A fitted model's guesses for materials that may not exist (not simulated directly)

[ML-r²SCAN+rVV10] Zn7MgI9 (space group P-3m1, No. 164), neutral missing Zn atom (v_Zn), Zn-rich growth conditions: formation energy = -0.3 eV
[ML-r2SCAN meta-GGA] Hf20Si12B (space group P2/m, No. 10), neutral missing B atom (v_B), B-rich growth conditions: formation energy = 1.9 eV
[ML-HSE06 + SOC] Zn0.125Cd0.875Se/MgSe on InP(001) (remark: this method failed a lab check): hole barrier from the first layer into the second = 0.9 eV
[ML-r²SCAN+rVV10 with HSE06 band edges] cubic Ca(111) on top of cubic Mg3NF3(100) (remark: this method failed a lab check): electron barrier = 1.5 eV
[ML-HSE06 hybrid DFT] TbHSe(0001) surface (space group P-6m2, No. 187), from the bulk band edges (remark: 4f levels left out): ionization energy = 6.4 eV
[an ML model of a dielectric-dependent hybrid + SOC] β-In0.5Ga1.5O3/β-Al1.25Ga0.75O3 on β-In0.25Ga1.75O3(001) (remark: this method failed a lab check): electron barrier from the first layer into the second = 1.3 eV
[ML-r2SCAN meta-GGA] Al2MgY8 (space group Immm, No. 71): plasma frequency = 1.9 eV
[ML-r²SCAN+rVV10] Rb3S2(110) surface (space group P21/m, No. 11): ionization energy = 2.6 eV
[ML-HSE06 hybrid DFT] MgBa2H2O2 (space group I4/mmm, No. 139): formation energy = -1.7 eV/atom
[ML-r²SCAN+rVV10] In(101) on PbWO4(001) (scheelite structure) (remark: this method failed a lab check): work of separation = 0.4 J/m²
[ML-r2SCAN meta-GGA] PbMg2N(10-10) surface (space group P63/mmc, No. 194): work function = 3.6 eV
[ML-r2SCAN meta-GGA] AgMg2GaTe4 (space group I-42m) (remark: without LO-TO splitting): highest zone-center phonon frequency = 256 cm-1